{"compound": "Sr2FeC", "space_group": "Immm, no. 71", "method": "ML-r²SCAN+rVV10", "bulk modulus [GPa]": 35.1}